Machine-learning estimates for real and hypothetical materials (not first-principles results):

## rhombohedral Bi (011̄2) contact to trigonal La₂O₃ (011̄1)
ML-r²SCAN+rVV10 with HSE06 band edges results
remark: this method failed a lab check
barrier height Φ_Bn: 2.72 eV

## Y₂PdSn₆ intermetallic [No. 65]
ML-DFT (r2SCAN) results
plasma energy ħω_p: 4.55 eV

## W alloyed with C (T = 400 K)
ML-DFT (r2SCAN) results
Gibbs free energy of grain boundary segregation: -2.82 eV

## platinum nickel aluminum silicide Pt₂Ni₄AlSi₃ [No. 51]
ML-DFT (r2SCAN) results
formation energy from the elements: -0.64 eV/atom

## BiGaO₃/Ba₀.₅Pb₀.₅TiO₃ heterostructure (substrate: NdScO₃(001))
an ML model of a dielectric-dependent hybrid+SOC results
remark: this method failed a lab check
valence band offset of BiGaO₃ with respect to Ba₀.₅Pb₀.₅TiO₃: 0.06 eV

## TaIr₅ intermetallic [No. 123], (103) surface plane
ML-r²SCAN+rVV10 results
surface energy γ: 3.27 J/m^2

## Ce (001)/Y₂Si₂O₇ (111) (thortveitite structure) stack
ML-r²SCAN+rVV10 with HSE06 band edges results
barrier height Φ_Bn: 1.48 eV

## La2Pt4Al3Si [P-4m2]
ML-DFT (r2SCAN) results
plasma energy ħω_p: 4.05 eV

## zinc manganese tin sulfide ZnMnSnS₄ [No. 74], (101) surface plane
ML-DFT (r2SCAN) results
surface energy γ: 0.46 J/m^2

## zinc cerium sulfide Zn₂CeS₄ [No. 187]
ML-DFT (r2SCAN) results
predicted energy band gap: 0.50 eV

## ZnTiO₃ (zinc metatitanate) [No. 62], (001) surface plane
ML-DFT (r2SCAN) results
valence band maximum below the vacuum level: 6.85 eV

## barium strontium telluride BaSr₆Te₅ [No. 71]
ML-DFT (r2SCAN) results
plasma energy ħω_p: 2.14 eV